{"compound": "monoclinic Ba2InMoO6", "space_group": "C2/c, #15", "method": "ML-r²SCAN+U shifted to the HSE06 gap", "ideal solar cell efficiency for a 0.5 μm thick absorber with direct absorption only [%]": 12.3}
{"compound": "cubic K3Rb5Br8", "space_group": "Fd-3m, #227", "method": "ML-r²SCAN+rVV10 shifted to the HSE06 gap", "ideal solar cell efficiency for a 0.5 μm thick absorber with direct absorption only [%]": 0.0}
{"compound": "monoclinic Cs5H3Br2", "space_group": "C2/m, #12", "method": "ML-r²SCAN+rVV10 shifted to the HSE06 gap", "ideal solar cell efficiency for a 0.5 μm thick absorber with direct absorption only [%]": 0.1}
{"compound": "tetragonal LiSrBS3", "space_group": "I-4m2, #119", "method": "ML-r²SCAN+rVV10 shifted to the HSE06 gap", "ideal solar cell efficiency for a 0.5 μm thick absorber with direct absorption only [%]": 0.5}
{"compound": "monoclinic Tl2HgSnBr4", "space_group": "C2/m, #12", "method": "ML-r²SCAN+rVV10 shifted to the HSE06 gap", "ideal solar cell efficiency for a 0.5 μm thick absorber with direct absorption only [%]": 12.1}
{"compound": "C2H6SeI2", "space_group": "C2/c", "method": "ML-r²SCAN+rVV10 shifted to the HSE06 gap", "ideal solar cell efficiency for a 0.5 μm thick absorber with direct absorption only [%]": 12.5}
{"compound": "rhombohedral Ba3SeF3", "space_group": "R-3, #148", "method": "ML-r²SCAN shifted to the HSE06 gap", "ideal solar cell efficiency for a 0.5 μm thick absorber with direct absorption only [%]": 21.0}
{"compound": "CaHf5Ge3O17", "space_group": "Cm", "method": "ML-r²SCAN shifted to the HSE06 gap", "ideal solar cell efficiency for a 0.5 μm thick absorber with direct absorption only [%]": 0.0}